Estimated by a model fitted to DFT

With ML-estimated hybrid DFT (HSE06), we obtain for the complex formed by a germanium atom occupying a carbon lattice site and a titanium atom occupying a silicon lattice site (Ge$_\text{C}$–Ti$_\text{Si}$) in 4H-CSi a binding energy (positive if they attract) (Ge_C(0) + Ti_Si(-1) → Ge_C–Ti_Si(-1)) of 0.26 eV.

Calculations on the complex formed by a manganese atom occupying a tin lattice site and a zinc atom occupying a tin lattice site (Mn$_\text{Sn}$–Zn$_\text{Sn}$) in tetragonal rutile O$_{2}$Sn with surrogate hybrid DFT (HSE06) yield a binding energy (positive if they attract) (Mn_Sn(+1) + Zn_Sn(-1) → Mn_Sn–Zn_Sn(0)) of 1.43 eV.

With estimated hybrid DFT (HSE06), we obtain for the complex formed by a phosphorus atom occupying an oxygen lattice site and the copper interstitial (P$_\text{O}$–Cu$_\text{i}$) in m-HfO$_{2}$ a binding energy (positive if they attract) (P_O(+4) + Cu_i(+2) → P_O–Cu_i(+6)) of -0.52 eV.

With estimated hybrid DFT (HSE06), we obtain for the complex formed by a silicon atom occupying a nitrogen lattice site and a nitrogen vacancy defect (Si$_\text{N}$–Vac$_\text{N}$) in wurtzite GaN a binding energy (positive if they attract) (Si_N(+1) + v_N(+1) → Si_N–v_N(+2)) of 0.47 eV.